compound  space group  system  method  remark  result
Cs7Mg7SiBi7P  #198  Mg vacancy diffusion, ion charge: 3, path: the easiest  ML-r²SCAN on a learned potential's paths  -  migration energy 0.80 eV
apatite-type Pb5(AsO4)3Cl  -  -  ML-r²SCAN  -  electron effective mass 0.67 mₑ
1L-GeS on an Ag(100) electrode  -  -  ML-r²SCAN+rVV10 with HSE06 band edges  this method failed a lab check  n-type barrier height 0.78 eV
a-Dy0.7Hf0.3O1.65/InAlAs2  -  -  ML-r²SCAN with hybrid band edges  a learned potential made the glass; this method failed a lab check; 4f levels left out  conduction-band offset ΔE_c (barrier for electrons) 1.75 eV
TaICl3  #62  -  ML-r²SCAN+rVV10  -  hole effective mass 11.4 mₑ
a-Ga32.9Mg5.8Al2.5O58.8  -  -  an ML model of a learned potential  -  ρ_mass 4.04 g cm⁻³
LiTlLaTe4  #129  neutral Te monovacancy, Te-rich  ML-r²SCAN  -  defect formation energy 0.52 eV
Pt  Fm-3m  dilute Ba solute  ML-r²SCAN  -  heat of solution with respect to the pure elemental solute 1.43 eV
Al6CrO12  #148  -  ML-r²SCAN  -  predicted band gap E_g 0.80 eV
1L-PdSe2 on a PdBi2 electrode  -  -  ML-r²SCAN+rVV10  -  energy per unit area to separate the interface into unrelaxed slabs 0.44 J m⁻²
Ca2(Te2O5)(TeO3)  #2  -  ML-r²SCAN  -  electron effective mass 1.89 mₑ
Nb4N5 on an AlGaAs2(001) substrate  -  -  ML-r²SCAN  -  energy per unit interface area 1.41 J m⁻²
CoCu3Si6Ge2Pd4(100) surface  #6  -  an ML model of the study of adsorption in HSE06+D4 (starting from r²SCAN's structures)  -  hydrogen adsorption energy E_ads at the HSE06-D4 level -0.47 eV
SrNi2Ir  #160  -  ML-r²SCAN  -  room-temperature resistivity 36.3 μΩ cm
NbFe3Cu3Se10  #215  -  ML-r²SCAN  -  G 11.9 GPa
RuIrTaSe6  #8  -  ML-r²SCAN+rVV10  -  K_0 47.5 GPa